# Approximate values from a learned model for possibly hypothetical materials (not calculations)

- VPdCuO₆ (#113): ML-r2SCANh energy gain of the FM state over the most stable alternative spin configuration -25 meV per magnetic atom
- CaSb₁₁In (#194): ML-r2SCAN bare intraband plasma frequency ħω_p 3.0 eV